ScRhCu2 (Pmc21); ML-DFT-LDA; K0: 163 GPa
GaCdSbTe (No. 31); ML-HSE06 hybrid DFT; ε_inf: 10
IrCo3Zn2S8 (No. 166); ML-r2SCAN meta-GGA; mh*: 2.4 m_e
Pt5PdCo2Tl (No. 87), (121) slab; ML-r2SCAN meta-GGA; vacuum work function: 4.9 eV
GaScAlN3 (No. 9), (100) slab; ML-r2SCAN meta-GGA; surface energy γ: 1.8 J m⁻²
Li (Fm-3m), (331) surface; ML-r2SCAN meta-GGA; surface energy γ: 0.5 J m⁻²
I-42m Cu2ZnGeS4(001) on F-43m CuBr(110); ML-r²SCAN+rVV10 with HSE06 band edges; hole barrier from Cu2ZnGeS4 into CuBr: 0.3 eV
Al0.97Si0.03O1.52 glass; ML-r2SCAN meta-GGA (remark: a learned potential made the glass); static dielectric constant: 8
Zr (P6/mmm), dilute Cu solute; ML-r2SCAN meta-GGA; dissolution energy from the elemental solute: 0.6 eV
Al3Sc(111) in contact with NbSi2(0001); ML-r²SCAN+rVV10 (remark: this method failed a lab check); reversible work per unit area to separate the interface into two free surfaces: 3.1 J m⁻²
Cs2Ca7Si2H2Se6S2 (I-43m); ML-r2SCAN meta-GGA; K0: 38 GPa
Be2TeF8 (No. 12); ML-r²SCAN+U+rVV10; electron effective mass m*: 2.2 m_e